VB on Si(001) by ML-r²SCAN with HSE06 band edges (remark: this method failed a lab check) -> Schottky barrier Φn 0.51 eV
TiAl3–CdSe(0001) interface by ML-r²SCAN with HSE06 band edges (remark: this method failed a lab check) -> Schottky barrier Φn -0.50 eV
TaS2–Si(110) interface, with H segregation by ML-r²SCAN with HSE06 band edges (remark: this method failed a lab check) -> Schottky barrier Φn 0.17 eV
Ca2In–Si(111) interface by ML-r²SCAN with HSE06 band edges (remark: this method failed a lab check) -> Schottky barrier Φn 0.45 eV
YAg–4H-SiC(000-1) interface by ML-r²SCAN with HSE06 band edges (remark: this method failed a lab check) -> Schottky barrier Φn 2.04 eV
TaGe2–β-Ga2O3(001) interface by ML-r²SCAN with HSE06 band edges (remark: this method failed a lab check) -> Schottky barrier Φn 0.49 eV
TaPd3–Ga2AsSb(110) interface by ML-r²SCAN with HSE06 band edges (remark: this method failed a lab check) -> Schottky barrier Φn 0.15 eV
NiAs2–AlN(10-10) interface by ML-r²SCAN with HSE06 band edges (remark: this method failed a lab check) -> Schottky barrier Φn 2.69 eV
Cr3Ga–In2AsP(110) interface by ML-r²SCAN with HSE06 band edges (remark: this method failed a lab check) -> Schottky barrier Φn -0.13 eV
LaGe on AlGaN2(0001) by ML-r²SCAN with HSE06 band edges (remark: this method failed a lab check) -> Schottky barrier Φn 0.85 eV
Sc3CoC4–Si(001) interface, with Y segregation by ML-r²SCAN with HSE06 band edges (remark: this method failed a lab check) -> Schottky barrier Φn 0.19 eV
HfGe–ZnS(001) interface by ML-r²SCAN with HSE06 band edges (remark: this method failed a lab check) -> Schottky barrier Φn 0.98 eV
Ti2Cu3 on GaAs(110) by ML-r²SCAN with HSE06 band edges (remark: this method failed a lab check) -> Schottky barrier Φn 0.46 eV
Y2C–6H-SiC(000-1) interface by ML-r²SCAN with HSE06 band edges (remark: this method failed a lab check) -> Schottky barrier Φn 2.20 eV
CuS2–4H-SiC(000-1) interface by ML-r²SCAN with HSE06 band edges (remark: this method failed a lab check) -> Schottky barrier Φn 1.38 eV
V3Ir–O-terminated diamond(001) interface by ML-r²SCAN with HSE06 band edges (remark: this method failed a lab check) -> Schottky barrier Φn 3.08 eV
VRh on Ga2AsSb(001) by ML-r²SCAN with HSE06 band edges (remark: this method failed a lab check) -> Schottky barrier Φn 0.15 eV
Ti3Ga–Ge(110) interface by ML-r²SCAN with HSE06 band edges (remark: this method failed a lab check) -> Schottky barrier Φn 0.48 eV
TiSb on AlGaSb2(110) by ML-r²SCAN with HSE06 band edges (remark: this method failed a lab check) -> Schottky barrier Φn 0.40 eV
NiSb–Si(001) interface by ML-r²SCAN with HSE06 band edges (remark: this method failed a lab check) -> Schottky barrier Φn 0.58 eV
Os–GaN(0001) interface by ML-r²SCAN with HSE06 band edges (remark: this method failed a lab check) -> Schottky barrier Φn 1.89 eV
LaIr5–c-BN(001) interface by ML-r²SCAN with HSE06 band edges (remark: this method failed a lab check) -> Schottky barrier Φn 3.94 eV
Yb3Si5–SiGe(001) interface by ML-r²SCAN with HSE06 band edges (remark: this method failed a lab check) -> Schottky barrier Φn 0.36 eV
VIr3–ZnO(000-1) interface by ML-r²SCAN with HSE06 band edges (remark: this method failed a lab check) -> Schottky barrier Φn 0.20 eV
NiSi–O-terminated diamond(110) interface by ML-r²SCAN with HSE06 band edges (remark: this method failed a lab check) -> Schottky barrier Φn 3.50 eV
TiPt3 on SiGe(001) by ML-r²SCAN with HSE06 band edges (remark: this method failed a lab check) -> Schottky barrier Φn 0.74 eV
AuCu3–AlSb(110) interface by ML-r²SCAN with HSE06 band edges (remark: this method failed a lab check) -> Schottky barrier Φn 0.96 eV
Mg5Ga2–diamond(001) interface by ML-r²SCAN with HSE06 band edges (remark: this method failed a lab check) -> Schottky barrier Φn 4.42 eV
ZrCr2 on Si(001) by ML-r²SCAN with HSE06 band edges (remark: this method failed a lab check) -> Schottky barrier Φn 0.37 eV
TiSb2–ZnSe(001) interface by ML-r²SCAN with HSE06 band edges (remark: this method failed a lab check) -> Schottky barrier Φn 1.02 eV
Re2P–Si(001) interface, with Ge segregation by ML-r²SCAN with HSE06 band edges (remark: this method failed a lab check) -> Schottky barrier Φn 0.54 eV
Be–ZnO(10-10) interface by ML-r²SCAN with HSE06 band edges (remark: this method failed a lab check) -> Schottky barrier Φn -0.36 eV